Predictions of a model fitted to DFT for real and hypothetical materials (not simulated directly).

Calculations on amorphous Si61La29Y10 oxynitride with 27% N with ML-HSE06 hybrid DFT (remark: a learned potential made the glass) yield an estimated band gap including tail states of 4.5 eV.

Calculations on melt-quenched amorphous GeAsSbTeS (atomic ratio Ge:As:Sb:Te:S = 12:26:30:15:17) with ML-HSE06 hybrid DFT (remark: a learned potential made the glass) yield an estimated bandgap without tail states of 1.4 eV.

Calculations on melt-quenched amorphous AsSeS (atomic ratio As:Se:S = 22:59:19) with ML-HSE06 hybrid DFT (remark: a learned potential made the glass) yield an estimated bandgap without tail states of 2.3 eV.

Calculations on amorphous Si58Mg35Y7 oxide with ML-r2SCAN meta-GGA (remark: a learned potential made the glass) yield an estimated band gap including tail states of 4.4 eV.

Calculations on melt-quenched amorphous AsSbSeS (atomic ratio As:Sb:Se:S = 7:27:7:59) with ML-HSE06 hybrid DFT (remark: a learned potential made the glass) yield an estimated bandgap without tail states of 2.0 eV.

Calculations on melt-quenched amorphous Al18.8Si15.8La2.2O63.2 with ML-HSE06 hybrid DFT (remark: a learned potential made the glass) yield an estimated band gap including tail states of 5.6 eV.

Calculations on melt-quenched amorphous Si30.3Y7.6O42.2N19.9 with ML-HSE06 hybrid DFT (remark: a learned potential made the glass) yield an estimated band gap including tail states of 4.6 eV.

With ML-r2SCAN meta-GGA, we obtain for melt-quenched amorphous Si20.7La10.1Mg7.3Ti2.4O41N18.4 (remark: a learned potential made the glass) an estimated band gap including tail states of 2.6 eV.

Calculations on glassy Si39Sb12S49 with ML-HSE06 hybrid DFT (remark: a learned potential made the glass) yield an estimated bandgap without tail states of 2.5 eV.

With ML-HSE06 hybrid DFT, we obtain for melt-quenched amorphous Si17.5Ta15.4Ti2.1O38.9N26 (remark: a learned potential made the glass) an estimated band gap including tail states of 3.1 eV.

With ML-HSE06 hybrid DFT, we obtain for melt-quenched amorphous AsSe (atomic ratio As:Se = 35:65) (remark: a learned potential made the glass) an estimated bandgap without tail states of 2.2 eV.

Calculations on amorphous S30Si29Se34Te7 with ML-HSE06 hybrid DFT (remark: a learned potential made the glass) yield an estimated bandgap without tail states of 2.9 eV.